Values estimated by a neural network for possibly hypothetical materials:

Formula & Functional & Interface energy [J/m²] \\
\hline
H-terminated diamond(001) with a TiSi$_{2}$ overlayer & ML-DFT (r2SCAN) & 1.85 \\
InP(110) with a Co overlayer & ML-DFT (r2SCAN) & 1.36 \\
CdZnTe$_{2}$(001) with a C$_{49}$-TiSi$_{2}$ overlayer & ML-DFT (r2SCAN) & 0.79 \\
MoSi2 on O-terminated diamond(001) & ML-DFT (r2SCAN) & -1.45 \\
Y3Si5 on 3C-SiC(001) & ML-DFT (r2SCAN) & 1.87 \\
Ge(111) with a W$_{2}$B overlayer & ML-DFT (r2SCAN) & 1.92 \\
GaN(10$\bar{1}$0) with a ScB$_{2}$ overlayer & ML-DFT (r2SCAN) & 1.10 \\
CdSe(0001) with a La$_{2}$Ni$_{3}$ overlayer & ML-DFT (r2SCAN) & -2.10 \\
Fe3Si on AlGaSb2(001) & ML-DFT (r2SCAN) & 2.01 \\
ZnS(001) with a Ti$_{3}$SiC$_{2}$ overlayer & ML-DFT (r2SCAN) & -1.56 \\
CdZnTe$_{2}$(001) with a VPd$_{2}$ overlayer & ML-DFT (r2SCAN) & 0.61 \\
F-terminated diamond(001) with a Rh$_{2}$Si overlayer & ML-DFT (r2SCAN) & -2.38 \\
InGaP$_{2}$(001) with a PdCoO$_{2}$ overlayer & ML-DFT (r2SCAN) & -1.94 \\
BP(001) with a Tb overlayer & ML-DFT (r2SCAN) & -1.13 \\
GaP(110) with a ScAl$_{3}$ overlayer & ML-DFT (r2SCAN) & 0.52 \\
ZrAs on c-BN(110) & ML-DFT (r2SCAN) & 3.22 \\
SiGe(110) with an AuZn overlayer & ML-DFT (r2SCAN) & 0.76 \\
β-Ga$_{2}$O$_{3}$(100) with a VB overlayer & ML-DFT (r2SCAN) & 1.19 \\
Pt3Sn on F-terminated diamond(001) & ML-DFT (r2SCAN) & -2.93 \\
BeTe(001) with a ScRe$_{2}$ overlayer & ML-DFT (r2SCAN) & 0.64 \\
ZnTe(001) with a PdCoO$_{2}$ overlayer & ML-DFT (r2SCAN) & -1.52 \\
AlGaSb$_{2}$(110) with a ZrPd$_{3}$ overlayer & ML-DFT (r2SCAN) & 0.63 \\
ZnO(000$\bar{1}$) with a Dy overlayer & ML-DFT (r2SCAN) & -7.10 \\
GaN(0001) with a La$_{5}$Si$_{3}$ overlayer & ML-DFT (r2SCAN) & 0.51 \\